Surrogate-model predictions

At the surrogate r2SCAN+rVV10 level, cubic hafnium nitride (100) deposited on cubic perovskite rubidium germanium iodide (100) (remark: this method failed a lab check: work of separation) shows a work of separation of 1 J/m².
At the surrogate r2SCAN+rVV10 level, tetragonal tungsten disilicide (101) deposited on cubic sodium bromide (100) (remark: this method failed a lab check: work of separation) shows a work of separation of 0.4 J/m².
At the surrogate r2SCAN+rVV10 level, cubic zinc sulfide (100) deposited on silica(001) [P43212] shows a work of separation of 2.3 J/m².
At the surrogate r2SCAN+rVV10 level, fcc copper(100) deposited on tetragonal ditungsten boride (211) shows a work of separation of 3.9 J/m².